The (011) face of monoclinic ZnMnP2O7 [P2_1/c, monoclinic] (from the bulk band edges) was studied in ML-HSE06, where its ionization potential equals 7.80 eV.

The (112) surface of K2CeS3 [C2/m] (from the bulk band edges) was studied in ML-r2SCAN+rVV10, where its ionization potential equals 5.23 eV.

The (20-1) face of monoclinic Y2O2(O2) [C2/m, monoclinic] (from the bulk band edges) was studied in ML-HSE06, where its ionization potential equals 6.67 eV.

The (311) face of cubic Ba2CuBi [Fm-3m, cubic] (from the bulk band edges) was studied in ML-HSE06, where its ionization potential equals 2.73 eV.

The (011) face of triclinic C16H12CuO12 [P-1, triclinic] (from the bulk band edges) was studied in ML-HSE06, where its ionization potential equals 7.31 eV.

Within ML-r2SCAN+rVV10, the (100) face of monoclinic Li2ZrTe3 [C2/m, monoclinic] (from the bulk band edges) is found to have an ionization potential of 4.45 eV.

Within ML-r²SCAN, the (105) face of tetragonal Tl4UO5 [I4/m, tetragonal] (from the bulk band edges) is found to have an ionization potential of 4.87 eV.

Within ML-r2SCAN+rVV10, the (111) face of orthorhombic La4N2Te3 [Pnma, orthorhombic] (from the bulk band edges) is found to have an ionization potential of 4.25 eV.

The (102) face of tetragonal GdBi2O4H [P4/mmm, tetragonal] (from the bulk band edges) was studied in ML-HSE06, where its ionization potential equals 5.39 eV.

Within ML-r²SCAN, the (110) surface of TiSi2O6 [C2/c] (from the bulk band edges) is found to have an ionization potential of 7.72 eV.

The (100) face of orthorhombic RaCa(CO3)2 [Pnma, orthorhombic] (from the bulk band edges) was studied in ML-r²SCAN, where its ionization potential equals 6.22 eV.

The (100) face of tetragonal K2AsOF5 [I4mm, tetragonal] (from the bulk band edges) was studied in ML-r²SCAN, where its ionization potential equals 6.87 eV.